To the reader: each result here is what a machine-learned model estimates the named functional would give, not a calculation or measurement. Some random noise has been added.

In ML-r2SCAN, the segregation energy associated with an interface between Hf2Ga3 and Ge(111) containing interstitial W (remark: an idealized interface) is about -3.4 eV.
Method: ML-r2SCAN; property: best-site segregation energy; structure: the ScSi/SiGe(001) interface with the Au_i defect (remark: an idealized interface); value: -2.3 eV.
The best-site segregation energy (interface minus semiconductor interior) that ML-r2SCAN assigns to the Rh (fcc)/Si(111) heterointerface hosting an interstitial Ta atom (remark: an idealized interface) is -1.27 eV.
For Er3Si5 on Si(110) with the Co_i defect at the interface (remark: an idealized interface), ML-r2SCAN gives the best-site segregation energy as -2.0 eV.
Here the segregation energy (best interface site versus semiconductor bulk, negative values favour pile-up) for interstitial Zr located at the Ge(111)/GdSi2 boundary (remark: an idealized interface) is given by ML-r2SCAN as -2.4 eV.
Q: What is the ML-r2SCAN segregation energy (best interface site versus semiconductor bulk, negative values favour pile-up) for the Ag_i defect located at the Ge(001)/YSb (rock salt) boundary (remark: an idealized interface)? A: -2.0 eV.
Modelling Li on Si(001) with an extra Zn atom between lattice sites at the interface (remark: an idealized interface) with ML-r2SCAN, one finds that the segregation energy (negative when the best interface site is more stable than a site inside the semiconductor) is -2.2 eV.
For the Ta_i defect at an interface site in the Zr/Si(111) stack (remark: an idealized interface), the segregation energy (final minus initial energy as the dopant leaves the semiconductor interior for the best interface site) expected from ML-r2SCAN is -2.58 eV.
In this work, the solute segregation energy (energy with the dopant at its preferred interface site less that with it in the semiconductor) for the LaOs2 (relaxed from COD 1537874)/Si(111) heterointerface hosting the Ge_Si substitutional defect (remark: an idealized interface) at the ML-r2SCAN level is 0.12 eV.
ML-r2SCAN | the Al interstitial located at the SiGe(001)/EuSi2 boundary (remark: an idealized interface) | interface segregation energy | -2.6 eV
